Neural-network predictions for materials that may not exist (not calculations):

[ML-r²SCAN+rVV10] amorphous tantalum hafnium aluminum oxide (Ta0.57Hf0.25Al0.18O2.195) (remark: a learned potential made the glass): E_form = -3.22 eV/atom